Learned estimates of DFT results for possibly hypothetical materials.

Q: What does ML-r2SCAN+rVV10 give for a dilute Al impurity in rhombohedral Sb in R-3m, No. 166?
A: The heat of solution from its element is 0.34 eV.

Task: estimate the ML-DFT (r2SCAN) result for monoclinic intermetallic Ca2ScAg3 in Cm, No. 8.
Answer: bulk modulus 49.3 GPa